Surrogate-model predictions for known or invented materials (not first-principles results)

Calculations on K5Ti4O6F9 (P-3m1) with ML-HSE yield a predicted E_gap of 4.08 eV.
With ML-r²SCAN, we obtain for amorphous Ta₂O₅-doped Al₂O₃ (15 mol% Ta₂O₅) (remark: a learned potential made the glass) a static dielectric constant of 10.1.